Estimates, from a fitted model

For each compound: ML-estimated formation enthalpy [eV/at.]; ML-estimated melting point T_m [K]
CoH2SeO5, -1.05, 776
INd3O8Si2, -3.39, 1944
sodium antimonite, -1.68, 951
TaH3, -0.02, 938
Cd12Er, -0.11, 792
Bi6O12Te, -1.24, 1213
Si2Ag, 0.09, 1031
MnH6SO7, -1.38, 613
Er4Sn4Cu2CoO17, -2.49, 1777
Mo3Fe3Cs2I3O13, -1.75, 1114
InLi3F6, -3.03, 1085
BiSe0.31IS0.69, -0.39, 802
Rh3N, 0.12, 1579
PdEu2, -0.58, 1030
NiZr3F14, -3.66, 1124
MgNF2, -2.60, 845
RhNi2, -0.01, 1695
Mn23Ni6Si3Tb6, -0.31, 1448
Pt3GaSr2O7, -1.74, 1624
As0.81Bi1.19O3, -1.35, 986
Mo0.948Al0.8777In0.0763Si1.098, -0.39, 1827
Pt2Na5Rb2, -0.12, 699
GePdCl6, -0.89, 446
Lu3MnH9Sb2S13, -0.81, 816
LaSc2, -0.09, 1370
C6Br6, 0.10, 574
CoAl12, -0.14, 1010
Cs2Nd2O2, -1.83, 1248
europium(III) bromide, -2.03, 879
La0.43Ce0.57Ge2, -0.73, 1584
CrAg2S4, -0.35, 860
gadolinium disulfide, -1.96, 1835